Estimates, from a fitted model

# ML-estimated static dielectric constant ε(0); ML-estimated optical dielectric constant; ML-estimated melting temperature [kelvin]; ML-estimated energy gap [eV]; ML-estimated volume per atom [Å³ per atom]
ReHg2Cl6 (space group P-3m1): 9.6 4.41 620 2.15 25.9
CsBi(SO4)2: 16.4 3.09 1000 4.07 15.70
Nd0.1Sc0.9N0.86 (space group Fm-3m): 37.4 8.7 2700 1.10 12.36
Rb4SiTe4: 7.3 4.26 910 2.26 42.1
Ag3GaP2O8: 9.4 3.16 1000 3.37 12.73
TmAgMoWO8: 14.2 4.81 1300 2.92 12.85
SrCa3O4: 13.2 3.45 2700 6.22 14.65
CaW0.7Mo0.3O4 (space group I4_1/a): 10.5 3.73 1700 4.45 13.04
BaAlHSO5: 8.4 2.89 1200 6.57 12.59
In1.79Fe0.21Se3: 13.6 7.2 1200 1.41 27.4
RbCa2Ta0.8Nb2.2O10: 52 4.03 1800 3.56 14.14
Li2MgCO4: 6.7 2.43 1300 7.19 9.82
YbH4Cl3O11: 5.6 2.58 500 4.08 12.42
Ca3Lu4S9: 13.6 5.2 2000 3.24 23.6
In2PbCl8: 11.1 3.58 580 4.26 26.9
CoSTaO6: 11.5 3.45 1400 3.32 12.59